Compound	Space group	Case	Functional	Remark	Result
1L WS₂ contacted by VN (100)	-	-	ML-r2SCAN+rVV10	-	ideal work of separation (unrelaxed) 0.57 J/m2
RuGa/Si (110) metal-semiconductor junction, with interfacial N	-	-	ML-r2SCAN	-	interfacial energy γ -0.46 J/m2
orthorhombic PbGeO₄(021) surface	#65	-	ML-RPBE	-	E_ads(H) from RPBE -1.57 eV
hexagonal europium perchlorate (Eu(ClO₄)₃)	#176	W_Cl	ML-HSE06	further charges may be stable	ε(0/+) − Ev 2.13 eV
PdZn on amorphous HfSiO4	-	-	ML-r2SCAN	a learned potential made the glass; this method failed a lab check	effective work function 4.32 eV
film of trigonal Ge₂As₂Te₅ (0001) on bixbyite Gd₂O₃ (110)	-	-	ML-r2SCAN+rVV10 with HSE06 band edges	4f levels left out	ΔEv (Ge₂As₂Te₅ relative to Gd₂O₃) 1.61 eV
orthorhombic TiPtGe	#62	V_Ti⁰, Ti-rich	ML-PBEsol	-	defect formation enthalpy ΔHf 2.58 eV
1L InSe contacted by W (100)	-	-	ML-r2SCAN+rVV10	-	ideal work of separation (unrelaxed) 4.95 J/m2